Within ML-r2SCAN+rVV10 with HSE06 band edges, Be(0001) on an olivine-structured Mg2SiO4(100) substrate is found to have an E_c − E_F at the interface of 3.82 eV. W(110) on an Al-terminated γ-LiAlO2-structured LiAlO2(101) substrate was studied in ML-r2SCAN+rVV10 with HSE06 band edges, where its E_c − E_F at the interface equals 2.88 eV. TiN(001) on a SrO-terminated cubic perovskite-structured SrTiO3(001) substrate was studied in ML-r2SCAN+rVV10 with HSE06 band edges, where its E_c − E_F at the interface equals 0.08 eV. Co(0001) on a fluorite-structured CeO2(110) substrate was studied in ML-r2SCAN+rVV10 with HSE06 band edges, where its E_c − E_F at the interface equals 0.79 eV.